## TiY4Ge3O14 (R-3m, rhombohedral), thulium at the yttrium position (Tm_Y)
ML-DFT-HSE06 results
remark: further charges may be stable; 4f levels left out
(+1/0) CTL above the VBM: 0.41 eV

## MgLi2Se2 (R3m, rhombohedral), selenium-on-lithium antisite defect (Se_Li)
ML-DD-RSH-CAM results
remark: further charges may be stable
(+1/0) CTL above the VBM: 1.81 eV